Estimated by a model fitted to DFT

formula & symmetry & case & theory & result \\
\hline
HfO2 & - & Ni_i carrying total charge +1, monoclinic & estimated r2SCAN & migration energy 2.6 eV \\
wurtzite BeO & P6$_{3}$mc & vanadium diffusing interstitially, neutral & ML-estimated r²SCAN & migration barrier 1.6 eV \\
zinc-blende ZnS & - & Ru interstitial carrying total charge +1 & ML-predicted r2SCAN & migration barrier 0.76 eV \\
LaAlO3 & - & mobile interstitial Sn with charge +2, rhombohedral & ML-estimated HSE06 & diffusion barrier 1.37 eV \\
C & Fd-3m & Ni migration by the interstitial mechanism, diamond-cubic, charge +2 & surrogate HSE06 & diffusion barrier 1.09 eV \\
CdTe & F-43m & N interstitial carrying total charge -3, zinc-blende & ML-predicted HSE06 & energy barrier for diffusion (excluding formation) 1.31 eV \\
bulk 2H-WS2 & - & Pd on interstitial sites carrying total charge +2 & surrogate r2SCAN & migration barrier 1 eV \\
Si & Fd-3m & Li_Si–V_Si complex in the +1 charge state, diamond-cubic & ML-predicted r2SCAN & rate-limiting migration barrier 1.45 eV \\
Ge & - & K substituting Ge and migrating via a Ge vacancy carrying total charge +1, diamond-cubic & estimated r2SCAN & migration barrier 1.93 eV \\
GeO2 & P3121 & vanadium migration by the interstitial mechanism, α-quartz, charge +3 & ML-predicted DFT (r2SCAN) & migration barrier 0.9 eV \\
ZrO2 & P21/c & diffusing Mo interstitials [+4], monoclinic & ML-predicted r2SCAN & migration barrier 2.22 eV \\
GaSb & F-43m & diffusing Ti interstitials [0], zinc-blende & surrogate r2SCAN & diffusion barrier 1.14 eV \\
wurtzite GaN & - & interstitial Mn atoms in the +1 charge state & surrogate r2SCAN & migration barrier 1.22 eV \\
SiGe & - & P in interstitial configuration with charge +3, ordered zinc-blende & ML-predicted r2SCAN & diffusion barrier 1.26 eV \\
Cu2O & - & interstitial Be in charge state +2, cuprite & ML-estimated HSE06 & diffusion barrier 0.66 eV \\
Al2O3 & R-3c & Cr migration by the interstitial mechanism, corundum, charge 0 & estimated HSE06 & diffusion barrier 2.92 eV \\
AlAs & - & S in interstitial configuration in charge state -2, zinc-blende & ML-r2SCAN & hopping barrier for long-range diffusion 1.34 eV \\
ZnO & P63mc & vacancy-mediated Ti diffusion, wurtzite, on Zn's site, paired with a vacancy of Zn, charge 0 & ML-HSE06 & diffusion barrier 1.62 eV \\
SiC & F-43m & -1 state of Nb on C moving with a neighbouring V_C, 3C & ML-HSE06 & migration barrier 4.72 eV \\
rutile SnO2 & - & interstitial Cr atom with charge +6 & surrogate HSE06 & migration energy 1.06 eV \\
La2O3 & P-3m1 & vanadium migration by the interstitial mechanism, hexagonal, charge +3 & ML-hybrid DFT (HSE06) & migration barrier 1.52 eV \\
In2O3 & Ia-3 & migration of interstitial germanium, bixbyite, charge 0 & ML-predicted r2SCAN & migration energy 1.06 eV \\
CaF2 & Fm-3m & vacancy-mediated Be diffusion, fluorite-type, on Ca's site, paired with a vacancy of Ca, charge -2 & ML-estimated HSE06 & energy barrier for diffusion (excluding formation) 1.4 eV \\
BAs & F-43m & -3 state of Ta_B–V_B pair, zinc-blende & surrogate r2SCAN & activation energy for migration 3.77 eV \\